Machine-learning estimates for materials that may not exist

We ran ML-r2SCAN+D3 on amorphous silicon-selenium-sulfur (13 at.% Si, 35 at.% Se and 52 at.% S) (remark: a learned potential made the glass) and found that its ΔE$_{f}$ is -0.2 eV/atom.